* Li3Y3HfTe8 (R-3m, rhombohedral): ML-r²SCAN hole effective mass mh* in the (001) plane 0.4 m_0
* K2TaNbO6 (P21212): ML-r²SCAN shifted to the HSE06 gap absorption coefficient at 589 nm from direct transitions 0 per μm
* Hf2W2C3 (C2/m, monoclinic): ML-r²SCAN optical absorption per unit volume of a small spherical particle in water between 400 and 700 nm 13 μm²/μm³
* Rh2SnSi3 (P-3m1, trigonal): ML-r²SCAN+rVV10 predicted energy gap including spin-orbit interaction 0.0 eV
* Zn8Fe2CuAg (P1, triclinic): ML-r²SCAN absorptive part of the interband relative permittivity at 3 eV 15
* Ce2NiSi3 (P6/mmm, hexagonal): ML-r²SCAN plasma frequency along the direction where it is highest 1.9 eV
* YCuTe2 (P3m1, trigonal), I-for-Te substitution (I_Te), in the growth that favours it most: ML-r²SCAN+rVV10 with HSE06 band edges (remark: further charges may be stable) defect formation energy at the valence band maximum (q = -1) 3.2 eV
* Mn4O3(SeO4) (P1, triclinic): ML-r²SCAN+U magnetic polarization J 0.01 T